# A fitted model's guesses for real and hypothetical materials (not first-principles results)

Calculations on Hf3Ni5 (space group Cmcm) with ML-r2SCAN, quasi-harmonic to first order yield a mean linear thermal expansion at 300 K by r2SCAN of 10.1 10⁻⁶/K.
Calculations on orthorhombic BaAl$_{2}$Sb$_{4}$ (space group Pnma, no. 62) with ML-r2SCAN+rVV10 yield a hole mass of 0.42 m_e.